Estimates for ideal, clean interfaces

P63/mmc Tc(10-11) on P4/mmm CoPt(100) by ML-predicted r²SCAN+rVV10 => work of separation 5.24 J m⁻²
tetragonal TiGa3(101) on top of orthorhombic Fe3Al2Si4(001) by ML-predicted r²SCAN+rVV10 => work of separation 3.2 J m⁻²
P63/mmc V2GaC(0001) on P63/mcm Nb5N6(0001) by ML-predicted r²SCAN+rVV10 => work of separation 2.19 J m⁻²
cubic ZrRu(100) on top of orthorhombic antimony selenide (100) by ML-predicted r²SCAN+rVV10 (remark: this method failed a lab check: work of separation) => work of separation 3.23 J m⁻²
MnP-type palladium monosilicide (111)/scandium(0001) interface by ML-predicted r²SCAN+rVV10 (remark: this method has passed no lab check, and failed one on pairs that react) => work of separation 3.58 J m⁻²
fcc silver(111) on top of cubic TbHg(100) by ML-predicted r²SCAN+rVV10 => work of separation 2.28 J m⁻²
rock salt-type niobium nitride (110)/Pt3Sn(111) interface by ML-predicted r²SCAN+rVV10 (remark: this method has passed no lab check, and failed one on pairs that react) => work of separation 3.27 J m⁻²
CsCl-type TmTl(110) on top of hexagonal tantalum disilicide (10-10) by ML-predicted r²SCAN+rVV10 => work of separation 2.66 J m⁻²
bcc molybdenum(110) on top of tetragonal cesium azide (110) by ML-predicted r²SCAN+rVV10 (remark: this method failed a lab check: work of separation) => work of separation 0.24 J m⁻²
cubic BaNbO3(100) on top of stannite Cu2CdGeTe4(001) by ML-predicted r²SCAN+rVV10 (remark: this method failed a lab check: work of separation) => work of separation 1.53 J m⁻²
tetragonal dizirconium silicide (001) on top of cubic LaCd(110) by ML-predicted r²SCAN+rVV10 => work of separation 2.42 J m⁻²
A15 Nb3Te(100) on top of bcc potassium(111) by ML-predicted r²SCAN+rVV10 => work of separation 0.81 J m⁻²
hexagonal Y5Ge3(0001) on top of hexagonal tungsten disulfide (0001) by ML-predicted r²SCAN+rVV10 (remark: this method failed a lab check: work of separation) => work of separation 1.3 J m⁻²
tetragonal Ta3B2(110) on top of orthorhombic calcium bromide (110) by ML-predicted r²SCAN+rVV10 (remark: this method failed a lab check: work of separation) => work of separation 0.64 J m⁻²
P21/c MoO2(010) on P213 RhSi(100) by ML-predicted r²SCAN+rVV10 => work of separation 1.05 J m⁻²
Fm-3m Ag(110) on P6/mmm NbB2(0001) by ML-predicted r²SCAN+rVV10 => work of separation 3.02 J m⁻²